Machine-learning estimates, not calculations

Compound, Method, Remark, Interfacial work of separation [J/m²]
Fd-3m Mg2GeO4(111) on R-3 CaPtF6(01-12), estimated r²SCAN+rVV10, -, 1.44
tetragonal Bi₂O₂Se(103)/cubic KZnF₃(110), estimated r²SCAN+rVV10, -, 0.65
fcc Ag(111)/rhombohedral CaPtF₆(011̄2), estimated r²SCAN+rVV10, this method failed a lab check: work of separation, 0.76
cubic TaN(100)/zircon-type ZrSiO₄(110), estimated r²SCAN+rVV10, this method failed a lab check: work of separation, 1.43
trigonal ZrTe₂(0001)/hexagonal Zr(0001), estimated r²SCAN+rVV10, -, 1.9
Pbca ZnAs(100) on I-42d SiO2(110), estimated r²SCAN+rVV10, -, 1.26
Os(0001) on a CaZrO₃(001) substrate, estimated r²SCAN+rVV10, this method failed a lab check: a work of adhesion's change between two substrates, 1.66
I4/mmm Pt2Si(112) on P-43n Ag3PO4(100), estimated r²SCAN+rVV10, this method failed a lab check: work of separation, 1.69